Machine-learning estimates, not calculations

{"formula": "alpha-quartz SiO2", "sg": "P3221", "case": "vacancy of O next to interstitial Cu", "xc": "estimated HSE06", "remark": "shallow levels aren't counted", "ε(+/0) − E_v [eV]": 5.53}
{"formula": "monoclinic ZrO2", "sg": "P21/c", "case": "Cu on Zr's site next to a vacancy of O", "xc": "ML-estimated HSE06", "remark": "shallow levels aren't counted", "ε(0/-) − E_v [eV]": 2.52}
{"formula": "4H-SiC", "case": "complex of Mg at the Si position and Zn at the Si position", "xc": "surrogate HSE06", "remark": "shallow levels aren't counted", "ε(0/-) − E_v [eV]": 0.54}
{"formula": "α-Al₂O₃", "case": "complex of Fe at the Al position and Ga at the Al position", "xc": "ML-predicted HSE06", "association energy for Fe_{Al}[2+] + Ga_{Al}[0] -> (Fe_{Al}-Ga_{Al})[2+] (energy released on pairing) [eV]": -0.02}
{"formula": "β-Ga₂O₃", "case": "complex of F at an interstitial site and H at an interstitial site", "xc": "estimated HSE06", "association energy for Fermi level at the host's own trapped hole's level (energy released on pairing) [eV]": -0.05}
{"formula": "monoclinic HfO2", "sg": "P21/c", "case": "Si on O's site next to Ta on Hf's site", "xc": "ML-predicted HSE06", "remark": "shallow levels aren't counted", "ε(7+/5+) − E_v [eV]": 1.72}
{"formula": "bixbyite In₂O₃", "case": "complex of Ge at the In position and Sc at the In position", "xc": "ML-predicted HSE06", "association energy for Fermi level at the conduction band minimum (energy released on pairing) [eV]": 0.03}
{"formula": "wurtzite GaN", "case": "complex of Si at the N position and Sn at the Ga position", "xc": "estimated HSE06", "association energy for neutral pair from neutral constituents (energy released on pairing) [eV]": 2.61}
{"formula": "hexagonal La2O3", "sg": "P-3m1", "case": "Te on O's site next to Zr on La's site", "xc": "surrogate HSE06", "remark": "shallow levels aren't counted", "ε(3+/+) − E_v [eV]": 1.78}
{"formula": "wurtzite AlN", "sg": "P6₃mc", "case": "complex of Mg at the Al position and Mn at the Al position", "xc": "surrogate HSE06", "association energy for Fermi level in the middle of the gap (energy released on pairing) [eV]": -0.34}
{"formula": "diamond-cubic Si", "sg": "Fd3̄m", "case": "C hopping between interstitial positions, -1 charge state", "xc": "surrogate HSE06", "migration barrier [eV]": 0.62}
{"formula": "zinc-blende SiGe", "sg": "F-43m", "case": "B on Ge's site next to interstitial Li, an ordered alloy", "xc": "ML-predicted HSE06", "association energy for Fermi level at the conduction band minimum (energy released on pairing) [eV]": 0.3}
{"formula": "ordered Hf₀.₅Zr₀.₅O₂", "sg": "Pc", "case": "complex of Ge at the Hf position and a native O interstitial, an ordered alloy", "xc": "surrogate HSE06", "remark": "shallow levels aren't counted", "ε(2-/4-) − E_v [eV]": 4.38}
{"formula": "zinc-blende BN", "case": "complex of Cl at the N position and O at the N position", "xc": "estimated HSE06", "association energy for neutral pair from neutral constituents (energy released on pairing) [eV]": 1.41}